{"compound": "O4PdSc2", "space_group": "P4/ncc, #130", "system": "point defect H_i", "method": "an ML model of the study of a defect (r2SCAN, against HSE06's band edges, with one trapped carrier's self-interaction removed)", "remark": "further charges may be stable", "formation energy of the defect with the Fermi level at mid-gap, under growth conditions that favour it [eV]": 1.33}
{"compound": "LuNbO4", "space_group": "C2/c, #15", "system": "point defect Nb_i, in the growth limit that most favours this defect", "method": "ML-r2SCAN with HSE06 band edges", "remark": "further charges may be stable", "defect formation energy at mid-gap [eV]": 0.80}
{"compound": "pyrite-type N2Si", "system": "point defect P_Si", "method": "an ML model of the study of a defect (r2SCAN, against HSE06's band edges, with one trapped carrier's self-interaction removed)", "remark": "further charges may be stable", "formation energy of the defect with the Fermi level at mid-gap, under growth conditions that favour it [eV]": 1.80}
{"compound": "HgCdS2", "space_group": "Pmn21", "system": "Au on Hg's site, in the growth that favours it most", "method": "ML-r2SCAN+rVV10 with HSE06 band edges", "remark": "further charges may be stable", "defect formation energy at mid-gap [eV]": 0.91}
{"compound": "CdCu2GeS2Te2", "space_group": "C2, #5", "system": "point defect S_Te, in the growth limit that most favours this defect", "method": "ML-r2SCAN with HSE06 band edges", "remark": "further charges may be stable", "defect formation energy at mid-gap [eV]": 0.03}
{"compound": "ordered Mg1.5Zn1.5SO2", "space_group": "P-1, #2", "system": "point defect O_i, in the growth limit that most favours this defect", "method": "ML-r2SCAN+rVV10 with HSE06 band edges", "remark": "further charges may be stable", "defect formation energy at mid-gap [eV]": 2.07}
{"compound": "In2O7Ti2", "space_group": "C2/m, #12", "system": "point defect Co_In, in the growth limit that most favours this defect", "method": "ML-r2SCAN with HSE06 band edges", "remark": "further charges may be stable", "defect formation energy at mid-gap [eV]": 1.17}
{"compound": "AsMg6N2P", "space_group": "Imm2, #44", "system": "point defect Ge_As", "method": "an ML model of the study of a defect (r2SCAN+rVV10, against HSE06's band edges)", "remark": "further charges may be stable", "formation energy of the defect with the Fermi level at mid-gap, under growth conditions that favour it [eV]": 1.04}
{"compound": "Ba2ZrO4", "space_group": "Pbam", "system": "O vacancy", "method": "an ML model of the study of a defect (r2SCAN, against HSE06's band edges)", "remark": "further charges may be stable", "formation energy of the defect with the Fermi level at mid-gap, under growth conditions that favour it [eV]": -1.36}
{"compound": "Fe2Ge2O7", "space_group": "C2/m, #12", "system": "point defect Mn_Fe, in the growth limit that most favours this defect", "method": "ML-r2SCAN with HSE06 band edges", "remark": "further charges may be stable", "defect formation energy at mid-gap [eV]": 0.50}
{"compound": "AsBiCa2O6", "space_group": "Cmc2_1, #36", "system": "point defect Pb_Bi, in the growth limit that most favours this defect", "method": "ML-r2SCAN with HSE06 band edges", "remark": "further charges may be stable", "defect formation energy at mid-gap [eV]": -0.01}
{"compound": "Cs6AgI5", "space_group": "P-3m1", "system": "interstitial Co", "method": "an ML model of the study of a defect (r2SCAN+rVV10, against HSE06's band edges)", "remark": "further charges may be stable", "formation energy of the defect with the Fermi level at mid-gap, under growth conditions that favour it [eV]": 2.28}